# A fitted model's guesses for possibly hypothetical materials

A Ga_i center in SrBO2(OH) (No. 14) (in the growth that favours it most) was studied in ML-r2SCAN with HSE06 band edges (remark: further charges may be stable), where its midgap formation energy equals 4.14 eV.
A Sn_Ge center in Ge7Si9 (No. 6) (in the growth that favours it most) was studied in ML-r2SCAN with HSE06 band edges (remark: further charges may be stable), where its midgap formation energy equals 0.42 eV.
Within ML-r2SCAN with HSE06 band edges, Si on P's site in AlGeP (P3m1) (in the growth that favours it most) (remark: further charges may be stable) is found to have a midgap formation energy of 0.24 eV.
A H_i center in silicon diiodide (No. 176) was studied in an ML model of the study of a defect (r2SCAN+rVV10, against HSE06's band edges) (remark: further charges may be stable), where its E_f(defect) at EF = (EV + EC)/2 for the most favorable chemical potentials equals 1.57 eV.